Machine-learning estimates, not calculations

When NiAl(110) covered by PtIn2(110) is calculated with ML-predicted r²SCAN+rVV10, the work of separation is 2.3 J/m².

When P6/mmm CoSn(10-10) on P4/mmm K2PdCl4(111) is calculated with ML-predicted r²SCAN+rVV10 (remark: this method failed a lab check: work of separation), the work of separation is 1.1 J/m².

We ran ML-predicted r²SCAN+rVV10 on CuMnAs(100) covered by IrO2(100) and found that its work of separation is 3.2 J/m².

We ran ML-predicted r²SCAN+rVV10 on I4/mmm Hf3Te2(001) on Imm2 Cu2GeTe3(010) and found that its work of separation is 0.3 J/m².

When P63/mmc V2AlC(0001) on Cmcm NbB(001) is calculated with ML-predicted r²SCAN+rVV10, the work of separation is 4.7 J/m².

We ran ML-predicted r²SCAN+rVV10 on I4/mcm Co2B(110) on Cmcm VB(010) and found that its work of separation is 5.9 J/m².

When ferroelectric orthorhombic ZrO2(110) covered by CaTi2O4(001) is calculated with ML-predicted r²SCAN+rVV10 (remark: this method failed a lab check: work of separation), the work of separation is 1.9 J/m².

When Cmc21 Ge2ON2(010) on F-43m BeSe(110) is calculated with ML-predicted r²SCAN+rVV10, the work of separation is 1.9 J/m².

When SnWO4(010) covered by TiAl3(112) is calculated with ML-predicted r²SCAN+rVV10 (remark: this method failed a lab check: work of separation), the work of separation is 0.9 J/m².

When CaS(100) covered by ZnSnAs2(110) is calculated with ML-predicted r²SCAN+rVV10, the work of separation is 0.5 J/m².

We ran ML-predicted r²SCAN+rVV10 on Ta2C(0001) covered by MnIr(112) and found that its work of separation is 4.9 J/m².

When cubic C(111) covered by PbSe(110) is calculated with ML-predicted r²SCAN+rVV10, the work of separation is 1.7 J/m².

When cubic GaN(110) covered by NbRu(101) is calculated with ML-predicted r²SCAN+rVV10 (remark: this method failed a lab check: work of separation), the work of separation is 4.4 J/m².

We ran ML-predicted r²SCAN+rVV10 on C2/m CuAl(001) on Pnnm CuSe2(010) and found that its work of separation is 1.6 J/m².

When SrMg(111) covered by YGe(001) is calculated with ML-predicted r²SCAN+rVV10, the work of separation is 1.5 J/m².

We ran ML-predicted r²SCAN+rVV10 on Sr(10-11) covered by WB2(0001) and found that its work of separation is 2.4 J/m².

We ran ML-predicted r²SCAN+rVV10 on Mg(10-10) covered by Hf(10-10) and found that its work of separation is 2.7 J/m².

We ran ML-predicted r²SCAN+rVV10 on YH2(111) covered by PtIn2(111) and found that its work of separation is 1.3 J/m².

When I4/mmm TiAl3(001) on I-42d MgGeAs2(001) is calculated with ML-predicted r²SCAN+rVV10 (remark: this method failed a lab check: work of separation), the work of separation is 2.3 J/m².

We ran ML-predicted r²SCAN+rVV10 on Ge(111) covered by LaRh2(111) (remark: this method failed a lab check: work of separation) and found that its work of separation is 2.4 J/m².

We ran ML-predicted r²SCAN+rVV10 on Pnma PtGe(001) on P6/mmm YSi2(10-11) and found that its work of separation is 1.9 J/m².

We ran ML-predicted r²SCAN+rVV10 on HfSi2(021) covered by Ni3S2(01-12) and found that its work of separation is 2.9 J/m².

We ran ML-predicted r²SCAN+rVV10 on HfN(100) covered by Ti3O(10-11) and found that its work of separation is 2.6 J/m².

We ran ML-predicted r²SCAN+rVV10 on rhombohedral Al2O3(11-23) covered by Ar(100) and found that its work of separation is 0.2 J/m².